{"formula": "CdInSbTe", "sg": "R3m", "case": "hydrogen in an interstitial position (H_i)", "xc": "ML-HSE06", "remark": "further charges may be stable", "(0/+1) thermodynamic transition level above the valence band edge [eV]": 0.82}